Estimated by a model fitted to DFT

surrogate r2SCAN+rVV10 run on Pnma Pt2Ge3(100) on Pm-3n V3Sb(111) finished: work of separation = 4.05 J/m²